Machine-learning estimates, not calculations

KCl(110) (rock salt structure) with a Ru(0001) overlayer / ML-predicted r²SCAN+rVV10 (remark: this method failed a lab check: a work of adhesion's change between two substrates) / work of separation: 0.6 J/m2
LuPd(110) (Pm-3m)/SmRh(100) (Pm-3m) / ML-predicted r²SCAN+rVV10 / work of separation: 3.4 J/m2
VSi2(0001) (C40 structure) with a Co(0001) overlayer / ML-predicted r²SCAN+rVV10 (remark: this method has passed no lab check, and failed one on pairs that react) / work of separation: 4.4 J/m2
Rh(111) (Fm-3m)/SrAl4O7(100) (C2/c) / ML-predicted r²SCAN+rVV10 (remark: this method failed a lab check: work of separation) / work of separation: 1 J/m2
FeNi3(111) (Pm-3m)/InAs(111)A (F-43m) / ML-predicted r²SCAN+rVV10 (remark: this method failed a lab check: work of separation) / work of separation: 2.3 J/m2
P6/mmm NbB2(0001) on Fm-3m Li3Sb(111) / ML-predicted r²SCAN+rVV10 (remark: this method failed a lab check: work of separation) / work of separation: 1.6 J/m2
Pb(001) on B-ended W2B(001) (CuAl2 structure) / ML-predicted r²SCAN+rVV10 (remark: this method has passed no lab check, and failed one on pairs that react) / work of separation: 1.4 J/m2
TiAl(101) (P4/mmm)/Y3GaO6(110) (Cmc2_1) / ML-predicted r²SCAN+rVV10 (remark: this method failed a lab check: work of separation) / work of separation: 1.3 J/m2
Mo5Si3(100) (I4/mcm)/HfGeO4(001) (I4_1/a) / ML-predicted r²SCAN+rVV10 (remark: this method failed a lab check: work of separation) / work of separation: 1.6 J/m2
TaB(111) (Cmcm)/TiRu(110) (Pm-3m) / ML-predicted r²SCAN+rVV10 / work of separation: 4.7 J/m2
Re(10-11) (P6_3/mmc)/Cs2S(101) (Pnma) / ML-predicted r²SCAN+rVV10 (remark: this method failed a lab check: work of separation) / work of separation: 0.7 J/m2
Pt(111) (Fm-3m)/GaS(0001) (P6_3/mmc) / ML-predicted r²SCAN+rVV10 (remark: this method failed a lab check: work of separation) / work of separation: 0.8 J/m2
LiPb(01-12) (R-3m)/Tc(10-10) (P6_3/mmc) / ML-predicted r²SCAN+rVV10 / work of separation: 2.3 J/m2
NiTe2(0001) (P-3m1)/LaMg(110) (Pm-3m) / ML-predicted r²SCAN+rVV10 / work of separation: 1.9 J/m2
BaSiF6(11-20) (R-3m)/InSe(0001) (P6_3/mmc) / ML-predicted r²SCAN+rVV10 / work of separation: 0.2 J/m2
Ir(001) on YOF(0001) (rhombohedral oxyfluoride structure) / ML-predicted r²SCAN+rVV10 (remark: this method failed a lab check: a work of adhesion's change between two substrates) / work of separation: 0.6 J/m2
Pd(100) (Fm-3m)/Co2MnSi(110) (Fm-3m) / ML-predicted r²SCAN+rVV10 / work of separation: 4.4 J/m2
P63/mmc Pt2B(0001) on Fd-3m LaRu2(110) / ML-predicted r²SCAN+rVV10 / work of separation: 3.7 J/m2
GeSe(001) (Pnma)/Sb2Te2Se(0001) (R-3m) / ML-predicted r²SCAN+rVV10 / work of separation: 0.2 J/m2
Ti6O(0001) (P-31c)/SiO2(101) (I-42d) / ML-predicted r²SCAN+rVV10 (remark: this method failed a lab check: work of separation) / work of separation: 3.5 J/m2
Nb4O5(100) (P4_2/nmc)/In(110) (I4/mmm) / ML-predicted r²SCAN+rVV10 / work of separation: 2 J/m2
Pb2ZrTiO6(110) (I4mm) [perovskite (100)]/K2MgH4(001) (I4/mmm) / ML-predicted r²SCAN+rVV10 / work of separation: 1.6 J/m2
TiTc(100) (Pm-3m)/TaSb2(10-1) (C2/m) / ML-predicted r²SCAN+rVV10 / work of separation: 2.7 J/m2
P63/mmc Ti2AlC(0001) on Pm-3n Nb3Ge(110) / ML-predicted r²SCAN+rVV10 / work of separation: 4.2 J/m2